1. orthorhombic Y2InB2 in Cmmm, #65: ML-DFT-r2SCAN incompressibility K 84 GPa